The numbers that follow are not calculations or measurements: all are machine-learned estimates of what the specified method would give. Some random noise has been added.

[ML-estimated HSE06] The pair dissociation energy (energy needed to split the neutral pair into isolated neutral defects) for a single Mo interstitial next to one Nb atom in an interstitial position in bixbyite Y2O3 is 1.6 eV.
The ML-estimated HSE06 value of the binding energy (energy released when two neutral defects form a neutral pair) for wurtzite GaN containing Cl on the N sublattice and a single vanadium atom replacing Ga as nearest neighbours is 1.2 eV.
The defect-pair binding energy (all species neutral, positive for attraction) that ML-estimated HSE06 assigns to the first-neighbour pair formed by a single Au interstitial and the Sb-on-N substitution in wurtzite GaN is 0.39 eV.
Within the ML-estimated HSE06 approximation, the binding energy for GaAs with a single W interstitial sitting right next to a single Pd interstitial (remark: all defects neutral) takes the value 0.7 eV.
For reference, the ML-estimated HSE06 pairwise binding energy for a pair of adjacent defects in ZrSiO4 comprising the Sc interstitial and one P atom in place of a host Si atom (remark: all defects neutral) is 0.37 eV.
The ML-estimated HSE06 prediction for the pairing energy (isolated neutral defects minus neutral pair, positive if bound) of the 1NN complex of a single Sc interstitial with an interstitial Mo atom in zinc-blende CdTe is about 1.3 eV.
What does ML-estimated HSE06 give for the binding energy (cost of moving the two defects far apart, all species neutral) of a single W interstitial in the first coordination shell of an extra Sc atom between lattice sites in GaSb? about 0.6 eV.
For the nearest-neighbour pair of H on the O sublattice and Sn at a site normally held by Si in zircon, ZrSiO4 (remark: all defects neutral), ML-estimated HSE06 gives the pairwise binding energy as 1.0 eV.
For O on the S sublattice paired with Br substituting for S at nearest-neighbour distance in monolayer WS2, we find the ML-estimated HSE06 defect-pair binding energy (all species neutral, positive for attraction) to be 1.1 eV.
Question: For the Ta_Ge substitutional defect immediately neighbouring a single B interstitial in rutile GeO2, what is the neutral binding energy (referenced to the two isolated neutral defects, positive if pairing is favoured) in ML-estimated HSE06? Answer: about 0.23 eV.
Modelling the nearest-neighbour pair of Zn substituting for W and Re occupying one W site in monolayer WS2 with ML-estimated HSE06, one finds that the binding energy (drop in energy from two distant neutral defects to one neutral pair) is 1.4 eV.
The ML-estimated HSE06 number for the defect-pair binding energy (all species neutral, positive for attraction) of a defect pair in GeO2 (P42/mnm) with Sr substituting for Ge next to an interstitial H atom is 3.47 eV.
